Machine-learning estimates, not calculations

ML-estimated HSE06 predicts that Ga on Hf's site next to Sc on Zr's site in HfZrO4 (Pc) (an ordered alloy) (remark: shallow levels aren't counted) has a -2/-4 level relative to the VBM of 5.41 eV.